According to ML-r2SCAN+rVV10 with HSE06 band edges, GaGeTe(0001) (R-3m) contacted by Cu(100) (Fm-3m) (remark: this method failed a lab check) has a Schottky barrier to the valence band of 0.52 eV.
According to ML-r2SCAN+rVV10 with HSE06 band edges, I4/mmm In(001) on Fm-3m K2O(110) (remark: this method failed a lab check) has a Schottky barrier to the valence band of 2.26 eV.
According to ML-r2SCAN+rVV10 with HSE06 band edges, Bi2O2Se(103) (I4/mmm) contacted by NbN(100) (Fm-3m) (remark: this method failed a lab check) has a Schottky barrier to the valence band of 1.56 eV.
According to ML-r2SCAN+rVV10 with HSE06 band edges, C2/m TaAs2(20-1) on P-4m2 AlGaAs2(100) [zincblende (110)] (remark: this method failed a lab check) has a Schottky barrier to the valence band of 0.90 eV.
According to ML-r2SCAN+rVV10 with HSE06 band edges, HfZrO4(110) (P-1) [baddeleyite (110)] contacted by Pt(111) (Fm-3m) (remark: this method failed a lab check) has a Schottky barrier to the valence band of 2.67 eV.
According to ML-r2SCAN+rVV10 with HSE06 band edges, BaPdS2(010) (Cmcm) contacted by CoGa3(111) (P42/mnm) (remark: this method failed a lab check) has a Schottky barrier to the valence band of 1.10 eV.
At the ML-r2SCAN+rVV10 with HSE06 band edges level, Fm-3m Pb(110) on P4/nmm LaCuOS(102) (remark: this method failed a lab check) shows a Schottky barrier to the valence band of 1.21 eV.
According to ML-r2SCAN+rVV10 with HSE06 band edges, AgAlTe2(110) (I-42d) contacted by NbSb2(001) (C2/m) (remark: this method failed a lab check) has a Schottky barrier to the valence band of 0.88 eV.